Estimates from a network trained on simulations for known or invented materials.

Mg2Sb2Sr (P-3m1), Sr_i diffusion, ion charge: 3, path: the easiest; ML-HSE06 on a learned potential's paths; migration energy barrier: 1.1 eV
Ca3O7Zr2 (Cmcm), V_O migration, ion charge: -2, path: the easiest; ML-r²SCAN on a learned potential's paths; migration energy barrier: 0.7 eV
As2FeNaO7 (C2), As_i diffusion, ion charge: 2, path: the easiest; ML-HSE06 on a learned potential's paths; migration energy barrier: 0.9 eV
CaCo3V4O12 (P1), O migration by the vacancy mechanism, charge: -2, path: the easiest; ML-HSE06 on a learned potential's paths; migration energy barrier: 0.6 eV
ordered Cd0.5Mg0.5S (R3m), S_i diffusion, path: the easiest; ML-HSE06 on a learned potential's paths; migration energy barrier: 0.6 eV
Hf2TiN2 (C2/m), N migration by the interstitial mechanism, path: the easiest; ML-r²SCAN on a learned potential's paths; migration energy barrier: 1.9 eV
Ba2O4Sn (Cmce), V_O migration, ion charge: -2, path: the easiest; ML-HSE06 on a learned potential's paths; migration energy barrier: 0.5 eV
Lu2MoO (P6_3/mmc), O_i diffusion, path: the easiest; ML-r²SCAN on a learned potential's paths; migration energy barrier: 1.4 eV
O3SnSr (Pm-3m), Sr_i diffusion, ion charge: 2, path: the easiest; ML-r²SCAN on a learned potential's paths; migration energy barrier: 1.0 eV
KN2O6Rb (C2/c), Rb_i diffusion, ion charge: 2, path: the easiest; ML-r²SCAN on a learned potential's paths; migration energy barrier: 0.4 eV
Hf2O7Sr3 (P-1), O_i diffusion, path: the easiest; ML-r²SCAN on a learned potential's paths; migration energy barrier: 1.1 eV
Ag2HgSe4Si (Immm), V_Ag migration, path: the easiest; ML-r²SCAN+rVV10 on a learned potential's paths; migration energy barrier: 0.3 eV